Estimated by a model fitted to DFT

With ML-predicted HSE06, we obtain for a Ga atom occupying a Si site next to K at a Si site in alpha-quartz SiO2 [P3221] a binding energy with the Fermi level at the valence band's top of 1.49 eV. With surrogate HSE06, we obtain for Sc substituting for Si adjacent to a single Sb atom replacing Si in 4H-SiC an energy gain upon Sb_Si(+1) + Sc_Si(-1) → Sb_Si–Sc_Si(0) of 0.34 eV. With ML-HSE06, we obtain for a single Ga atom replacing Si next to the Li-on-Si substitution in silicon a binding energy (attraction positive) for Ga_Si(-1) + Li_Si(+1) → Ga_Si–Li_Si(0) of 1.23 eV. With ML-predicted HSE06, we obtain for a complex of substitutional Mg on the Hf sublattice and a Mn_i interstitial in polar orthorhombic HfO2 [Pca21] a reaction energy gain for Mg_Hf(-2) + Mn_i(+4) → Mg_Hf–Mn_i(+2) of 2.8 eV. With ML-HSE06, we obtain for La at a site normally held by Al next to one Sc atom in place of a host Al atom in α-Al2O3 [R-3c] a neutral binding energy of 0.22 eV. Calculations on a complex of Sc replacing a Ga atom and a C interstitial in wurtzite GaN [P63mc] with surrogate HSE06 yield a binding energy (attraction positive) for Sc_Ga(0) + C_i(-1) → Sc_Ga–C_i(-1) of 0.65 eV. Calculations on a vacancy of Zr next to interstitial N in monoclinic ZrO2 [P21/c] with surrogate HSE06 yield a binding energy (positive if they attract) (v_Zr(-4) + N_i(-2) → v_Zr–N_i(-6)) of -0.85 eV. With ML-predicted HSE06, we obtain for a vacancy left by a missing C atom and an interstitial N atom side by side in diamond (C) a fixed-charge binding energy for v_C(0) + N_i(+1) → v_C–N_i(+1) of 6.43 eV. Calculations on Zn on Hf's site next to interstitial Fe in Hf0.5Zr0.5O2 in hafnia's polar orthorhombic form, with Hf and Zr in alternate (001) planes with ML-HSE06 yield a binding energy with the Fermi level at the host's own trapped hole's level of 1.11 eV. With ML-estimated HSE06, we obtain for S at a P site paired with a C_i interstitial in zinc-blende InP a binding energy of the neutral pair of 0.79 eV. With ML-estimated HSE06, we obtain for interstitial Mn next to the Si-on-Ga substitution in crystalline InGaZnO4, with Ga and Zn ordered in rows a binding energy associated with Si_Ga(+1) + Mn_i(+3) → Si_Ga–Mn_i(+4) of -1.02 eV. With estimated HSE06, we obtain for substitutional Sr on the Ga sublattice paired with substitutional Y on the Ga sublattice in β-Ga2O3 a binding energy (positive if they attract) (Sr_Ga(-1) + Y_Ga(0) → Sr_Ga–Y_Ga(-1)) of 0.03 eV. With estimated HSE06, we obtain for W on Ge's site next to interstitial O in α-quartz GeO2 a pair binding energy at total charge +2 of 0.51 eV. With ML-HSE06, we obtain for a nearest-neighbor pair of interstitial nitrogen and nitrogen replacing an oxygen atom in wurtzite ZnO a reaction energy gain for N_O(0) + N_i(+2) → N_O–N_i(+2) of 2.23 eV. With estimated HSE06, we obtain for Ca on La's site next to Hf on La's site in hexagonal La2O3 a pair binding energy for a Fermi level at mid-gap of 0.31 eV.